Machine-learning estimates, not calculations

We ran surrogate HSE06 on a vacancy on the O sublattice complexed with the C interstitial in cubic Sc$_2$O$_3$ in Ia-3, #206 and found that its binding energy E$_b$ (positive means attraction) for V$_{O}^{•}$ + C$_{i}$′ ⇌ (V$_{O}$-C$_{i}$)$^{×}$ is 2.71 eV.

When C on O's site next to F on O's site in θ-Al2O3 in C2/m is calculated with ML-predicted HSE06, the binding energy E$_b$ (positive means attraction) for E$_F$ = E$_v$ + E$_g$/2 is 0.48 eV.

When As substituting for C complexed with Ti substituting for Si in 4H-SiC is calculated with estimated HSE06, the binding energy E$_b$ (positive means attraction) for As$_{C}^{•}$ + Ti$_{Si}^{×}$ ⇌ (As$_{C}$-Ti$_{Si}$)$^{•}$ is 0.46 eV.

We ran ML-estimated HSE06 on Fe on Si's site next to Ga on Si's site in alpha-quartz SiO2 in P3221 and found that its binding energy E$_b$ (positive means attraction) for Fe$_{Si}^{•}$ + Ga$_{Si}^{×}$ ⇌ (Fe$_{Si}$-Ga$_{Si}$)$^{•}$ is 0.6 eV.

When Be substituting for Ga complexed with P substituting for Ga in GaAs is calculated with surrogate HSE06, the binding energy E$_b$ (positive means attraction) for Be$_{Ga}$′ + P$_{Ga}^{×}$ ⇌ (Be$_{Ga}$-P$_{Ga}$)′ is 0.1 eV.

We ran ML-estimated HSE06 on B substituting for Hf complexed with Re substituting for Hf in monoclinic HfO$_2$ and found that its binding energy E$_b$ (positive means attraction) for B$_{Hf}$′ + Re$_{Hf}^{•}$ ⇌ (B$_{Hf}$-Re$_{Hf}$)$^{×}$ is 0.61 eV.

When Si substituting for In complexed with the Cu interstitial in InP is calculated with ML-estimated HSE06, the binding energy E$_b$ (positive means attraction) for Si$_{In}^{•}$ + Cu$_{i}^{•}$ ⇌ (Si$_{In}$-Cu$_{i}$)$^{••}$ is -0.26 eV.

We ran ML-HSE06 on Ba on B's site next to S on N's site in BN in F-43m and found that its binding energy E$_b$ (positive means attraction) for Ba$_{B}$′ + S$_{N}^{•}$ ⇌ (Ba$_{B}$-S$_{N}$)$^{×}$ is 0.89 eV.

When Na on Si's site next to Zr on Si's site in β-Si3N4 in P63/m is calculated with ML-predicted HSE06, the binding energy E$_b$ (positive means attraction) for Na$_{Si}^{×}$ + Zr$_{Si}^{×}$ ⇌ (Na$_{Si}$-Zr$_{Si}$)$^{×}$ is 0.53 eV.

We ran estimated HSE06 on N on Se's site next to interstitial F in 2H-WSe2 in P63/mmc and found that its binding energy E$_b$ (positive means attraction) for N$_{Se}$′ + F$_{i}$′ ⇌ (N$_{Se}$-F$_{i}$)′′ is -0.21 eV.

When Sn substituting for Ga complexed with the Cu interstitial in GaN is calculated with ML-HSE06, the binding energy E$_b$ (positive means attraction) for Sn$_{Ga}^{•}$ + Cu$_{i}^{•}$ ⇌ (Sn$_{Ga}$-Cu$_{i}$)$^{••}$ is -0.42 eV.

When Mg on Hf's site next to Sb on Si's site in HfSiO4 in I41/amd is calculated with ML-HSE06, the binding energy E$_b$ (positive means attraction) for neutral defects is 5.18 eV.